Surrogate-model predictions

SrTl(100)/Lu(0001) junction
functional: ML-r²SCAN+rVV10
work of separation W_sep: 2.18 J m⁻²

Co(0001)/SrMoO4(001) interface
functional: ML-r²SCAN+rVV10
remark: this method failed a lab check: a work of adhesion's change between two substrates
work of separation W_sep: 0.97 J m⁻²

Rb2PtCl6(111)/RbTmO2(0001) junction
functional: ML-r²SCAN+rVV10
work of separation W_sep: 0.5 J m⁻²

I4/m Ti5Se4(110) on P-62m Pt2Ge(10-11)
functional: ML-r²SCAN+rVV10
work of separation W_sep: 1.91 J m⁻²

Er(0001)/Gd2BiO2(103) junction
functional: ML-r²SCAN+rVV10
work of separation W_sep: 2.15 J m⁻²

In(110)/Cu2HgSiSe4(010) junction
functional: ML-r²SCAN+rVV10
remark: this method failed a lab check: work of separation
work of separation W_sep: 0.41 J m⁻²

Nb(110)/YAlO3(100) interface
functional: ML-r²SCAN+rVV10
remark: this method failed a lab check: a work of adhesion's change between two substrates
work of separation W_sep: 1.89 J m⁻²

TiH2(101)/Fe2B(211) junction
functional: ML-r²SCAN+rVV10
work of separation W_sep: 3.33 J m⁻²